Machine-learning estimates, not calculations

## β-Si₃N₄, defect pair of Nb substituting for Si and Ga substituting for Si (Nb_Si–Ga_Si)
estimated hybrid DFT (HSE06) results
remark: shallow levels aren't counted
(2-/-) defect level above the top of the valence band: 4.76 eV

## rhombohedral LaAlO₃ in R3̄c, defect pair of Hf substituting for La and Fe substituting for La (Hf_La–Fe_La)
ML-hybrid DFT (HSE06) results
remark: shallow levels aren't counted
(2+/3+) defect level below the bottom of the conduction band: 5.21 eV

## SiC in P6₃mc, Ta interstitial migration, 4H, q=+2
estimated hybrid DFT (HSE06) results
migration barrier: 2.21 eV

## rutile GeO2 in P42/mnm, As on O's site next to Na on Ge's site
estimated hybrid DFT (HSE06) results
association energy for neutral pair from neutral constituents (> 0 is attractive): 4.95 eV

## MgO in Fm-3m, As migration by the vacancy mechanism, rock-salt, on O's site, paired with a vacancy of O, charge -1
surrogate DFT (r2SCAN) results
migration barrier: 4.64 eV

## alpha-GaN, defect pair of interstitial Be and a Ga vacancy (Beᵢ–V_Ga)
surrogate hybrid DFT (HSE06) results
remark: shallow levels aren't counted
(0/+) defect level above the top of the valence band: 0.61 eV

## monoclinic HfO₂ in P2₁/c, defect pair of a Hf vacancy and Lu substituting for Hf (V_Hf–Lu_Hf)
ML-predicted hybrid DFT (HSE06) results
remark: shallow levels aren't counted
(3-/-) defect level below the bottom of the conduction band: 3.51 eV

## HfZrO₄ in Pc, defect pair of W substituting for Hf and Te substituting for O (W_Hf–Te_O), ordered alloy structure
estimated hybrid DFT (HSE06) results
association energy for Te_O⁰ + W_Hf⁰ -> (Te_O-W_Hf)⁰ (> 0 is attractive): 0.84 eV

## Si2N2O in Cmc21, Ge on Si's site next to interstitial H
estimated hybrid DFT (HSE06) results
association energy for neutral pair from neutral constituents (> 0 is attractive): 0.58 eV

## diamond-cubic Ge, defect pair of a substitutional Te atom and a substitutional S atom (Te_Ge–S_Ge)
ML-estimated hybrid DFT (HSE06) results
association energy for S_Ge⁰ + Te_Ge²⁺ + 2 e⁻ -> (S_Ge-Te_Ge)⁰ (> 0 is attractive): 1.67 eV

## alpha-Al₂O₃, defect pair of interstitial Be and Li substituting for Al (Beᵢ–Li_Al)
ML-predicted hybrid DFT (HSE06) results
remark: shallow levels aren't counted
(2-/0) defect level above the top of the valence band: 7.12 eV

## α-quartz SiO₂ in P3₂21, defect pair of Be substituting for Si and B substituting for Si (Be_Si–B_Si)
ML-predicted hybrid DFT (HSE06) results
remark: shallow levels aren't counted
(3-/2-) defect level above the top of the valence band: 4.97 eV